Values estimated by a neural network.

NeNa$_4$Mg$_2$Po$_4$ [No. 49]; ML-r2SCAN+rVV10; effective mass of a hole (m*$_h$) 0.9 m_e
Zn$_{0.6875}$Mg$_{0.3125}$S$_{0.125}$Te$_{0.875}$–GaSb heterointerface, strained to InP (001); ML-HSE06 + spin-orbit coupling (remark: this method failed a lab check); VBO (Zn$_{0.6875}$Mg$_{0.3125}$S$_{0.125}$Te$_{0.875}$ − GaSb) -1.1 eV
Sr0.5Pb0.5TiO3/LaAl0.5Sc0.5O3 on PrScO3(001); an ML model of a dielectric-dependent hybrid + spin-orbit coupling (remark: this method failed a lab check); VBO (Sr$_{0.5}$Pb$_{0.5}$TiO$_3$ − LaAl$_{0.5}$Sc$_{0.5}$O$_3$) 1.0 eV
Sb(0001) on YVO4(110) (zircon structure); ML-r2SCAN+rVV10 with HSE06 band edges; n-type barrier height 0.4 eV
Ir$_4$MgNa(211) slab [No. 216]; ML-r²SCAN; E$_{vac}$ − E$_F$ 4.3 eV
BaSrZr2O6 [Imm2], at 300 K; ML-r²SCAN; κ$_L$ (isotopically pure) 2.7 W/m-K
tetragonal PtSm2BaO5 [P4/mbm], Ru(Sm) defect; ML-HSE06 (remark: further charges may be stable; 4f levels left out); (0/-) charge transition level above the VBM 1.8 eV
crystalline Ta$_3$Be/a-HfO$_2$ interface, with 2 O/nm² at the interface; ML-r²SCAN (remark: a learned potential made the glass); work of separation with slabs frozen at the interface geometry 3.5 J/m2
In$_{0.5625}$Al$_{0.4375}$As$_{0.3125}$Sb$_{0.6875}$–InAlSb (56.25% In) heterointerface, strained to Zn$_{0.25}$Cd$_{0.75}$Se (001); ML-HSE06 + spin-orbit coupling (remark: this method failed a lab check); VBO (In$_{0.5625}$Al$_{0.4375}$As$_{0.3125}$Sb$_{0.6875}$ − In$_{0.5625}$Al$_{0.4375}$Sb) -0.2 eV
Al$_2$SnFe [No. 139], V$_{\mathrm{Fe}}^{0}$ center, Fe-rich; ML-r²SCAN; ΔE$_f$ 0.8 eV
In$_{0.125}$Al$_{0.5}$Ga$_{0.375}$As–In$_{0.5}$Al$_{0.5}$As$_{0.3125}$P$_{0.6875}$ heterointerface, strained to GaAs (001); ML-HSE06 + spin-orbit coupling (remark: this method failed a lab check); VBO (In$_{0.125}$Al$_{0.5}$Ga$_{0.375}$As − In$_{0.5}$Al$_{0.5}$As$_{0.3125}$P$_{0.6875}$) 0.3 eV
AgSb$_2$As [No. 99]; ML-r2SCAN+rVV10; predicted band gap E$_g$ 0.0 eV
BaMg$_2$As$_2$(0001) [P-3m1] with a ZnTe(111)B [F-43m] overlayer; ML-r2SCAN+rVV10 with HSE06 band edges; VBO (ZnTe − BaMg$_2$As$_2$) -0.2 eV
DyBi3B2H6Se12 [I-4]; ML-r²SCAN (remark: 4f levels left out); predicted band gap E$_g$ 1.7 eV
MgSe [R3m]; ML-r²SCAN; optical permittivity ε$_{opt}$ 4.2
AlTa$_4$Ca$_3$N$_4$ [No. 194], V$_{\mathrm{N}}^{0}$ center, N-rich; ML-r²SCAN; ΔE$_f$ 3.9 eV
SnAl$_2$ZnSb$_4$ [No. 36]; ML-r²SCAN; high-frequency dielectric constant ε$_∞$ (r2SCAN) 13
Nb$_2$HfCaO$_8$ [No. 15]; ML-HSE06 (remark: without LO-TO splitting); highest-frequency Γ mode without LO–TO splitting 865 cm⁻¹
stack of two Th$_3$WSe$_8$ monolayers; ML-r2SCAN+rVV10 (remark: this method failed a lab check); work of adhesion 0.32 J/m2
Ba3Cu2O4Cl2 [Pmma]; ML-r²SCAN; bulk modulus B$_0$ 62 GPa
Re impurity in Al at T = 700 K; ML-r²SCAN; Gibbs energy of GB segregation -0.3 eV
Tl(0001) on SnO2(100) (rutile structure); ML-r2SCAN+rVV10 with HSE06 band edges; n-type barrier height -0.7 eV
Nb$_3$Ge(100) [Pm-3n] on Bi$_2$Al$_4$O$_9$(010) [Pbam]; ML-r2SCAN+rVV10 with HSE06 band edges (remark: this method failed a lab check); n-type barrier height 0.9 eV
La$_2$O$_7$C$_2$ [No. 84]; ML-r2SCAN+rVV10; predicted band gap E$_g$ 4.6 eV
HgZnV$_2$O$_6$ [No. 12]; ML-r2SCAN+U and HSE06; optical permittivity ε$_{opt}$ 4.3
AgGeSbSe$_3$ [No. 9]; ML-r²SCAN; bulk modulus B$_0$ 25 GPa
Co(0001) on Li2CO3(001) (zabuyelite structure); ML-r2SCAN+rVV10 with HSE06 band edges; n-type barrier height 4.3 eV
InGaAs (75% In)–In$_{0.5}$Ga$_{0.5}$As$_{0.5}$P$_{0.5}$ heterointerface, strained to Si$_{0.21875}$Ge$_{0.78125}$ (001); ML-HSE06 + spin-orbit coupling (remark: this method failed a lab check); CBO (In$_{0.5}$Ga$_{0.5}$As$_{0.5}$P$_{0.5}$ − In$_{0.75}$Ga$_{0.25}$As) 0.4 eV
Ti$_3$Se$_4$(10-10) [P6$_3$/m] on GeTe(11-20) [R3m]; ML-r2SCAN+rVV10 (remark: this method failed a lab check); interfacial work of separation 1.0 J/m2
ZnAg$_2$GeS$_4$ [No. 6], Zn$_{\mathrm{Ge}}$ center, in the growth that favours it most; ML-r2SCAN with HSE06 band edges (remark: further charges may be stable); formation energy for E$_F$ in the middle of the band gap 0.9 eV
InAlZr$_4$P$_2$(100) slab [No. 123]; an ML model of the study of adsorption in HSE06+D4 (starting from r2SCAN's structures); energy of adsorption of hydrogen from D4-corrected HSE06 -0.8 eV
IrPS [No. 198], Sn$_{\mathrm{P}}$ center; an ML model of the study of a defect (r2SCAN+rVV10, against HSE06's band edges) (remark: further charges may be stable); formation energy of the defect with the Fermi level at mid-gap, under growth conditions that favour it 1.3 eV